{"compound": "WPd2", "space_group": "Immm, orthorhombic", "system": "neutral W monovacancy (V_W), μ_W at the W-rich limit", "method": "ML-DFT-r2SCAN", "unrelaxed E_form [eV]": 2.11}
{"compound": "BaGa2Te4", "space_group": "P4/nbm, tetragonal", "method": "ML-r²SCAN+rVV10 and r²SCAN", "hole polaron stabilization energy [meV]": 17.9}